Surrogate-model predictions

crystal	symmetry	case	method	result
Hf0.5Zr0.5O2 in hafnia's polar orthorhombic form, with Hf and Zr in alternate (001) planes	-	extra Be atom between lattice sites adjacent to the Al_Hf substitutional defect	ML-estimated HSE06	binding energy associated with Al_Hf(-1) + Be_i(-2) → Al_Hf–Be_i(-3) 0.17 eV
3C-carborundum	F-43m, No. 216	Cl in an interstitial position adjacent to a vanadium atom occupying a C lattice site	ML-HSE06 hybrid DFT	binding energy for (vanadium_{C}–Cl_{i})^+1 formed from vanadium_{C}^0 + Cl_{i}^+1 (positive = bound) 1 eV
sinoite (Si2N2O)	-	Cu_Si-P_Si complex	ML-predicted HSE06	fixed-charge binding energy for Cu_Si(-3) + P_Si(+1) → Cu_Si–P_Si(-2) 2.48 eV
h-BN	-	nearest-neighbour configuration of substitutional W on the B site and a single Sn atom replacing B	ML-estimated HSE06	binding energy with pair and constituents neutral 2.09 eV